ML estimates for materials that may not exist

[ML-RPBE] AgCu2Pt3(0001) surface (space group P-3m1, #164): adsorption energy of H by RPBE = -0.23 eV
[an ML model of the study of adsorption in HSE06 (starting from r²SCAN's structures)] CoCuTe(0 0 1) surface (space group P4/nmm, #129): adsorption energy of H by HSE06 = 0.69 eV
[ML-r²SCAN with HSE06's shift] Te59Se38Ti3 glass (remark: a learned potential made the glass; this method failed a lab check): predicted Tauc gap = 0.64 eV
[ML-r²SCAN] SiGe(110)/VP interface: interface energy = 1.60 J/m²
[ML-r²SCAN] amorphous Ta37Hf30Zr21Al12 oxide (remark: a learned potential made the glass): static dielectric constant = 18.3
[ML-r²SCAN] largely disordered LuNi on amorphous ZrO2 (remark: a learned potential made the glass): unrelaxed work of separation = 4.67 J/m²
[ML-r²SCAN+rVV10 with HSE06 band edges] monolayer TiS3 on Ru(0001) (remark: this method failed a lab check): electron barrier = 0.09 eV
[ML-r²SCAN+rVV10] HfO2-Al2O3-ZrO2-SiO2 glass (molar ratio 58.5:17:18.7:5.8) (remark: a learned potential made the glass): density = 6.99 g/cm³